A fitted model's guesses

Compound; Theory; Barrier height ΦBn [eV]
Na(110)/corundum-type Ga2O3(01−12); ML-r²SCAN+rVV10 with HSE06 band edges; 0.48